Please note that all values here are machine-learned estimates of the indicated method's results, not actual calculations or measurements. Some random noise has been added.

The ML-predicted HSE number for the neutral-interstitial binding energy of the dopant-decorated vacancy PV in Ge with interstitial Ta attached is 3.5 eV.
System: interstitial Ag held at a vacant site bordered by two N in substitutional positions in diamond-cubic Ge (Fd-3m) (remark: all defects neutral); functional: ML-predicted HSE; binding energy of the added interstitial: 3.6 eV.
For vanadium at an interstitial site at the interface between Gd₃Si₅ and SiGe(110) (remark: an idealized interface), the bulk-to-interface segregation energy expected from ML-predicted r²SCAN is -2.9 eV.
Estimated dopant segregation energy for Al substituting for Ge at the interface that Ge(111) forms with Os (hcp) (remark: an idealized interface) (ML-predicted r²SCAN): -0.98 eV.
Our ML-predicted r²SCAN estimate of the segregation energy (negative when the best interface site is more stable than a site inside the semiconductor) for the TiN/Ge(110) interface with vanadium at an interstitial site (remark: an idealized interface) is about -3.9 eV.
The ML-predicted r²SCAN result for the best-site segregation energy of C at an interstitial site at the interface of Si(111) with an overlayer of Y₂In (relaxed from COD 1539401) (remark: an idealized interface) is -3.47 eV.
Using ML-predicted HSE, we find that the pair binding energy for neutral defects (> 0 is attractive) for Hf on Si's site next to vanadium on Ge's site in zinc-blende SiGe (F-43m, an ordered alloy) is 1.8 eV.
We consider substitutional Sn at the buried interface of Nb (bcc)-covered Si(001) (remark: an idealized interface), for which the ML-predicted r²SCAN segregation energy is -0.01 eV.
Note on a cluster of one Zn substituted next to a vacancy in diamond-cubic Ge after capturing an interstitial Fe atom: capture energy (drop in energy on adding one neutral interstitial to the neutral cluster) with ML-predicted HSE is 2.6 eV.
Estimated relaxed work of separation (cost per unit area of detaching the film, with the impurity on the more favourable face) for the Au(111)/Sr-ended SrHfO₃(101) (orthorhombic perovskite type) boundary decorated with Cl impurities at 1.4e15 cm⁻² (remark: not checked against measurements) (ML-predicted r²SCAN): 0.92 J m⁻².
